glassy Al₀.₄₆Hf₀.₂₉Si₀.₂₅O₁.₀₃₈N₀.₄₈₈; ML-r²SCAN (remark: a learned potential made the glass); zero-frequency dielectric constant 11.8
NbRuSb (space group F4̄3m), Sn_Sb; ML-HSE06 (remark: further charges may be stable); (+1/0) charge transition level above the VBM 0.06 eV